Q: What does ML-r2SCAN+rVV10 give for Zr₃H₃₄C₂₁Br₂O₄ (P1)?
A: The hole mass is 10 m_e.

Task: estimate the ML-r2SCAN+rVV10 with HSE06 band edges result for Cu(001) on LaScO3(001) (orthorhombic perovskite structure).
Answer: electron barrier 2.3 eV

Q: What does ML-PBEsol+U give for WYbSr₂O₆ (P2₁/c)?
A: The static permittivity is 25.

Q: What does an ML model of a dielectric-dependent hybrid + SOC give for KNbₓSb₁₋ₓO₃ (x = 0.5)/KTaO₃ (substrate: LaAl₀.₇₅In₀.₂₅O₃(001)) (remark: this method failed a lab check)?
A: The hole barrier from the first layer into the second is -0.3 eV.

Task: estimate the ML-r2SCAN with HSE06 band edges result for interstitial H in YPdSb (F-43m) (in the growth that favours it most) (remark: further charges may be stable).
Answer: formation energy with Fermi level in mid gap 1.5 eV

Task: estimate the ML-r2SCAN result for a Hf₃Ta/amorphous HfSiO₄ stack (remark: a learned potential made the glass).
Answer: unrelaxed work of separation 3.1 J/m²

Task: estimate the ML-r2SCAN+rVV10 result for C17H15ClO (P-1).
Answer: energy of formation -0.1 eV/atom

Q: What does an ML model of a learned potential give for a-Ge₀.₄₂Si₀.₅₈?
A: The density is 4.2 g/cm³.

Task: estimate the ML-r2SCAN result for AgCrO₆As (P2₁2₁2₁).
Answer: electronic permittivity by r2SCAN 4.7

Task: estimate the ML-r2SCAN with HSE06 band edges result for Y5Si3 on AlGaN2(000-1) (remark: this method failed a lab check).
Answer: electron barrier 1.9 eV

Q: What does ML-r2SCAN+rVV10, from the Fermi surface give for Zn3Mo2 (I4/mmm)?
A: The mean plasma frequency is 4.7 eV.

Task: estimate the ML-r2SCAN+rVV10 result for BeMgGe2P4 (I-4).
Answer: mean lattice thermal conductivity with one isotope of each element at 300 K by the Boltzmann equation in r2SCAN 33 W/(m K)